{"formula": "glassy Si0.44Al0.43B0.13O1.147N0.382", "xc": "ML-r²SCAN+rVV10", "remark": "a learned potential made the glass", "Young's modulus [GPa]": 127}